# ML estimates for known or invented materials (not calculations)

| compound | space group | case | functional | remark | result |
|---|---|---|---|---|---|
| amorphous B56H44 oxynitride with 26% N | - | - | ML-r2SCAN with HSE06's shift | a learned potential made the glass; this method failed a lab check | estimated Tauc-plot optical bandgap 5.73 eV |
| (0 1 1) Cr2TaTe6 surface | P-1, #2 | - | ML-PBEsol | - | E_vac − EF 5.03 eV |
| β-Ga2O3/β-In0.5Al0.5GaO3, strained to β-Al0.25Ga1.75O3 (001) | - | - | an ML model of a dielectric-dependent hybrid with spin–orbit coupling | this method failed a lab check | hole barrier from β-Ga2O3 into β-Al0.5In0.5GaO3 -0.26 eV |
| bilayer PbAs2Te4 | - | - | ML-r2SCAN+rVV10 | this method failed a lab check | work of adhesion 0.342 J/m² |
| a-Si0.87Nb0.13O2.065 | - | - | ML-r2SCAN+rVV10 | a learned potential made the glass | density 2.48 g/cm^3 |
| monolayer GaTe on Tl(10-10) | - | - | ML-r2SCAN+rVV10 with HSE06 band edges | this method failed a lab check | electron injection barrier 0.39 eV |
| SnBAsO5 | P3121, #152 | As_B + B_As antisite pair, charge: 0 | ML-r2SCAN | - | swap energy ΔE_swap for two nearby atoms 2.18 eV |
| a-Ga17Ge43Te40 | - | - | ML-r2SCAN with HSE06's shift | a learned potential made the glass; this method failed a lab check | estimated Tauc-plot optical bandgap 0.55 eV |
| amorphous Si70P22Sr8 oxide | - | - | ML-r2SCAN+rVV10 | a learned potential made the glass | per-atom formation energy -2.85 eV atom⁻¹ |
| Pt(001) coating on LaAlO3(10−14) | - | - | ML-r2SCAN+rVV10 with HSE06 band edges | - | electron injection barrier 2.37 eV |
| NiBeGaSe4 | Imma, #74 | - | ML-r2SCAN | - | shear modulus of elasticity 35.6 GPa |
| film of LaOs2 on AlN(0001) | - | - | ML-r2SCAN | - | interfacial energy 1.45 J/m² |
| Zn | R-3m, #166 | dilute limit of Cr doping | ML-r2SCAN+rVV10 | - | heat of solution with respect to the pure elemental solute 0.55 eV |
| Sr2Ho3Se6 | C2/m | - | ML-r2SCAN+rVV10 | - | compression modulus 54 GPa |
| Na2In2Se3 | P-62m | (11-22) surface | ML-r2SCAN+rVV10 | - | E_surf 0.51 J/m² |
| Ca3AsCl3 | Pm-3m, #221 | Te on the As site | ML-DD-RSH-CAM | further charges may be stable | charge-state transition level (0/+) referenced to the VBM 3.38 eV |